Q: What does ML-r2SCAN+rVV10 give for triclinic N32H30S2 in P-1, #2?
A: The hole effective mass mp* is 14.1 m_e.

Task: estimate the ML-r2SCAN result for the interface between Mg3Sn and a-SiO2 (remark: a learned potential made the glass; this method failed a lab check).
Answer: effective workfunction Φ_eff 3.45 eV